ML estimates for possibly hypothetical materials (not first-principles results):

ML-r2SCAN+rVV10 gives amorphous Sr–Ca–Al–O–N (38.8 at.% Sr, 8.1 at.% Ca, 7 at.% Al, 23.5 at.% O and 22.6 at.% N) (remark: a learned potential made the glass) a density of 3.98 g/cc. ML-DFT-r2SCAN gives the (120) surface of LiMn4Si4 [Pnma] a γ_surf of 1.54 J/m². ML-DFT-r2SCAN predicts that orthorhombic KO2 [Cmcm] has a bulk modulus B of 26.7 GPa. ML-r2SCAN+U predicts that hexagonal Mn3Zn2O8 [P63mc] has a shear elastic modulus of 69 GPa. ML-DFT-r2SCAN predicts that the (201) surface of tetragonal AlPt5P [P4/mmm] has a γ_surf of 1.69 J/m². ML-DFT-r2SCAN gives amorphous Y52As43Sc5 oxynitride with 30% N (remark: a learned potential made the glass) a predicted electronic band gap taking tail states into account of 2.95 eV. ML-r2SCAN+rVV10 predicts that the (100) surface of Pr3Au3Sb4 [I-43d] has a γ_surf of 1.19 J/m². an ML model of a dielectric-dependent hybrid + SOC predicts that a SrTiO3/NaTaO3 heterostructure on LSAT(001) (remark: this method failed a lab check) has a CBO (NaTaO3 relative to SrTiO3) of 0.35 eV. ML-DFT-HSE06 predicts that BaHf(BO3)2 [R-3c] has an electronic part of the relative permittivity (ε_el) of 3.04. ML-DFT-r2SCAN predicts that the amorphous SiO2/HfO2 interface modified by an oxide layer of 75 at.% B and 25 at.% Ag on a cation basis (remark: a learned potential made the glass; this method failed a lab check; the HfO2 is largely crystalline) has a threshold voltage shift ΔV_th of -0.624 V. ML-DFT-r2SCAN gives hexagonal Al2ZnC [P63/mmc] a formation energy per atom of -0.03 eV/atom. ML-DFT-r2SCAN predicts that trigonal Ga2Al2Tb [P-3m1] has a formation energy per atom of -0.42 eV/atom.